{"compound": "β-(Al₀.₇₅In₀.₂₅)₂O₃/β-(In₀.₁₂₅Ga₀.₈₇₅)₂O₃ on a (−201) β-Al₀.₇₅Ga₁.₂₅O₃ substrate", "method": "an ML model of a dielectric-dependent hybrid with spin–orbit coupling", "remark": "this method failed a lab check", "valence band step from β-In₀.₂₅Ga₁.₇₅O₃ to β-Al₁.₅In₀.₅O₃ [eV]": -0.17}
{"compound": "La₀.₅Y₀.₅Al₀.₂₅Ga₀.₇₅O₃/K₀.₅Ag₀.₅SbO₃ on a (001) KTaO₃ substrate", "method": "an ML model of a dielectric-dependent hybrid with spin–orbit coupling", "remark": "this method failed a lab check", "valence band step from K₀.₅Ag₀.₅SbO₃ to La₀.₅Y₀.₅Al₀.₂₅Ga₀.₇₅O₃ [eV]": -0.59}
{"compound": "Ca₀.₅Pb₀.₅Zr₀.₇₅Hf₀.₂₅O₃/yttrium scandate on a (001) KTa₀.₅Nb₀.₅O₃ substrate", "method": "an ML model of a dielectric-dependent hybrid with spin–orbit coupling", "remark": "this method failed a lab check", "valence band step from YScO₃ to Ca₀.₅Pb₀.₅Zr₀.₇₅Hf₀.₂₅O₃ [eV]": 1.00}
{"compound": "Ba0.5Sr0.5ZrO3/YLuO3 on BaSn0.5Ti0.5O3(001)", "method": "an ML model of a dielectric-dependent hybrid with spin–orbit coupling", "remark": "this method failed a lab check", "valence band step from YLuO₃ to Ba₀.₅Sr₀.₅ZrO₃ [eV]": -0.89}
{"compound": "bismuth scandate/CaZr₀.₂₅Sn₀.₇₅O₃ on a (001) KNbO₃ substrate", "method": "an ML model of a dielectric-dependent hybrid with spin–orbit coupling", "remark": "this method failed a lab check", "valence band step from CaZr₀.₂₅Sn₀.₇₅O₃ to BiScO₃ [eV]": 1.49}
{"compound": "β-Al₀.₇₅In₀.₂₅GaO₃/β-(Al₀.₃₇₅Ga₀.₆₂₅)₂O₃ on a (001) β-Al₀.₇₅In₀.₅Ga₀.₇₅O₃ substrate", "method": "an ML model of a dielectric-dependent hybrid with spin–orbit coupling", "remark": "this method failed a lab check", "valence band step from β-Al₀.₇₅Ga₁.₂₅O₃ to β-Al₀.₇₅In₀.₂₅GaO₃ [eV]": 0.00}
{"compound": "silver tantalate/Ca₀.₅Pb₀.₅HfO₃ on a (001) SrSnO₃ substrate", "method": "an ML model of a dielectric-dependent hybrid with spin–orbit coupling", "remark": "this method failed a lab check", "valence band step from Ca₀.₅Pb₀.₅HfO₃ to AgTaO₃ [eV]": -0.46}
{"compound": "β-Al₀.₂₅In₀.₂₅Ga₁.₅O₃/β-Al₀.₇₅In₀.₅Ga₀.₇₅O₃ on a (010) β-Al₀.₅Ga₁.₅O₃ substrate", "method": "an ML model of a dielectric-dependent hybrid with spin–orbit coupling", "remark": "this method failed a lab check", "valence band step from β-Al₀.₇₅In₀.₅Ga₀.₇₅O₃ to β-Al₀.₂₅In₀.₂₅Ga₁.₅O₃ [eV]": -0.04}
{"compound": "potassium niobate/PbSn₀.₇₅Ti₀.₂₅O₃ on a (001) K₀.₅Ag₀.₅NbO₃ substrate", "method": "an ML model of a dielectric-dependent hybrid with spin–orbit coupling", "remark": "this method failed a lab check", "valence band step from PbSn₀.₇₅Ti₀.₂₅O₃ to KNbO₃ [eV]": -0.64}
{"compound": "Ca₀.₅Pb₀.₅HfO₃/strontium stannate on a (001) Na₀.₅Ag₀.₅NbO₃ substrate", "method": "an ML model of a dielectric-dependent hybrid with spin–orbit coupling", "remark": "this method failed a lab check", "valence band step from SrSnO₃ to Ca₀.₅Pb₀.₅HfO₃ [eV]": 1.89}
{"compound": "Sr₀.₅Pb₀.₅Hf₀.₅Sn₀.₅O₃/calcium titanate on a (001) PbTiO₃ substrate", "method": "an ML model of a dielectric-dependent hybrid with spin–orbit coupling", "remark": "this method failed a lab check", "valence band step from CaTiO₃ to Sr₀.₅Pb₀.₅Hf₀.₅Sn₀.₅O₃ [eV]": 0.64}
{"compound": "PbHfO3/AgTa0.5Nb0.5O3 on SrTiO3(001)", "method": "an ML model of a dielectric-dependent hybrid with spin–orbit coupling", "remark": "this method failed a lab check", "valence band step from AgTa₀.₅Nb₀.₅O₃ to PbHfO₃ [eV]": 0.19}